Rough figures, taken from calculations and perturbed at random

approximate hybrid DFT (HSE06) gives a Zr–vacancy defect pair (ZrGa–VGa) in beta-Ga2O3 (remark: Zr_Ga–v_Ga(+2) can rearrange into a lower defect; the host may rearrange around Zr_Ga–v_Ga(+2); the host may rearrange around Zr_Ga–v_Ga(+1); Zr_Ga–v_Ga can rearrange into a lower defect) a double donor level (+1/+2) above E_v of 1.07 eV.

approximate hybrid DFT (HSE06) gives a vacancy of Hf next to a vacancy of O in monoclinic HfO2 in P21/c (remark: v_Hf(-4) may not be converged) a binding energy E_b (positive means attraction) for V_{Hf}^{-4} + V_{O}^{+1} → (V_{Hf}–V_{O})^{-3} of 2.57 eV.